Estimates, from a fitted model

For each compound: ML-estimated band gap [eV]; ML-estimated melting temperature [kelvin]; ML-estimated θ_D [K]; ML-estimated total thermal conductivity [W/mK]
CrBi2I1.95Br0.05O11 = 2.51 880 240 1.02
BeP2Sn = 1.63 1400 440 19.3
Sm0.1P4.9IO7 = 3.66 640 250 2.27
NaPO2 = 5.66 820 390 3.09
Rb3Ta6N11 (P213) = 1.65 1800 330 4.51
KYSnS4 = 2.52 1200 220 1.50
La3InCuSe7 = 1.82 1500 220 0.77
BaNa1.94SnAg0.06S4 = 3.08 1200 230 1.13
Ni0.126Fe0.294Ti2S4 = 0.20 1500 400 1.56
Ca3Si2Te7 = 1.36 1200 180 0.93
Cs2Pd(SnS3)2 = 1.96 970 160 0.81
Pt0.6Sn0.4O2 = 2.04 1600 440 25.9
NiAg2Sn5Pt2S16 = 1.17 1100 240 1.32
CsCuHfS3 = 1.62 1400 220 0.89
cubic Y0.95Tb0.05O0.7H1.6 (Fm-3m, No. 225) = 2.86 1500 460 2.90
In2Cu0.9Ag0.1S3.5 = 1.44 1200 250 2.16